Properties predicted by machine learning for real and hypothetical materials

With ML-r²SCAN+rVV10, we obtain for a (130)-oriented surface of orthorhombic BaFeS2 (Cmcm) (from the bulk band edges) an ionization potential of 3.6 eV.
Calculations on a (10-12)-oriented surface of trigonal Ho2O2Se (P-3m1) (from the bulk band edges) with ML-HSE (remark: 4f levels left out) yield an ionization potential of 5.3 eV.
With ML-HSE, we obtain for a (10-10)-oriented surface of hexagonal LiGe3Br9 (P6_3) (from the bulk band edges) an ionization potential of 7.3 eV.
With ML-r²SCAN, we obtain for a (100)-oriented surface of orthorhombic Sc2SnSe4 (Cmcm) (from the bulk band edges) an ionization potential of 5.1 eV.
Calculations on the (010) surface of LuBi2O4Br (P-1) (from the bulk band edges) with ML-r²SCAN yield an ionization potential of 6.7 eV.
With ML-r²SCAN+rVV10, we obtain for a (210)-oriented surface of orthorhombic CsAgHfSe2S (Pnma) (from the bulk band edges) an ionization potential of 4.7 eV.
Calculations on the (010) surface of Ca2SbN3 (Cmc21) (from the bulk band edges) with ML-HSE yield an ionization potential of 4.3 eV.
With ML-r²SCAN, we obtain for a (11-20)-oriented surface of hexagonal AgCuSc2O4 (P-6m2) (from the bulk band edges) an ionization potential of 4.3 eV.
With ML-HSE, we obtain for a (001)-oriented surface of monoclinic CaLaCrTiO6 (P2_1) (from the bulk band edges) an ionization potential of 5.1 eV.
Calculations on a (100)-oriented surface of monoclinic NaInS (C2/m) (from the bulk band edges) with ML-HSE yield an ionization potential of 3.9 eV.
With ML-HSE, we obtain for a (110)-oriented surface of cubic BGa3As4 (P-43m) (from the bulk band edges) an ionization potential of 5.2 eV.
With ML-r²SCAN+rVV10, we obtain for the (10-2) surface of Bi7InS12 (Pm) (from the bulk band edges) an ionization potential of 5.7 eV.
With ML-r²SCAN+U, we obtain for the (001) surface of NaFeAs2O7 (C2) (from the bulk band edges) an ionization potential of 8.4 eV.
Calculations on a (114)-oriented surface of tetragonal RaSc3Ta3O13 (I4_1/amd) (from the bulk band edges) with ML-HSE yield an ionization potential of 7.6 eV.
Calculations on a (001)-oriented surface of tetragonal ordered Rb2Si1.5Ge0.5O5 (P4_12_12) (from the bulk band edges) with ML-r²SCAN yield an ionization potential of 4.2 eV.
Calculations on a (113)-oriented surface of monoclinic FePO4 (iron phosphate) (P2_1/c) (from the bulk band edges) with ML-HSE yield an ionization potential of 9.4 eV.